These calculated values have been blurred a little, so none is exact

When F on O's site next to interstitial N in monoclinic HfO2 is calculated with approximate HSE06 (remark: F_O–N_i can rearrange into a lower defect; N_i can rearrange into a lower defect), the binding energy of the complex formed via F_O(+1) + N_i(+2) → F_O–N_i(+3) is -0.17 eV.